Within ML-r²SCAN with HSE06 band edges, the Pt$_2$Si/AlN (000$\bar{1}$) interface (remark: this method failed a lab check) is found to have an electron barrier of 2.54 eV.
Within ML-r²SCAN+rVV10, zinc indium hafnium arsenide (ZnIn$_2$HfAs$_4$) (I$\bar{4}$2m, tetragonal) is found to have a mean lattice thermal conductivity with one isotope of each element at 300 K by the Boltzmann equation in r2SCAN of 8.2 W/(m K).
Within ML-r²SCAN+U, a (2$\bar{1}$$\bar{1}$6)-oriented surface of yttrium chromium molybdenum oxide (YCr$_2$MoO$_6$) (R3, rhombohedral) (from the bulk band edges) is found to have an ionization potential of 4.89 eV.
Within ML-r2SCAN, HgAs2 (Pna21) is found to have a bulk modulus of 45.8 GPa.
Within ML-r²SCAN+rVV10, a-SnO$_2$–In$_2$O$_3$–Al$_2$O$_3$ (66.7 mol% SnO$_2$, 21.3 mol% In$_2$O$_3$, 12 mol% Al$_2$O$_3$) (remark: a learned potential made the glass) is found to have a density of 6.23 g/cm³.
La4TeO3 (Cmmm) was studied in ML-r2SCAN, where its resistivity at 300 K equals 62 μΩ cm.
Within ML-r²SCAN+rVV10 with HSE06 band edges, hexagonal CuAlO$_2$ (10$\bar{1}$0) on top of rhombohedral Sb$_2$Te$_3$ (0001) is found to have a valence offset (film less substrate) of -1.28 eV.
Within ML-PBEsol, CoPd2B (Pnma) is found to have a bulk modulus of 218 GPa.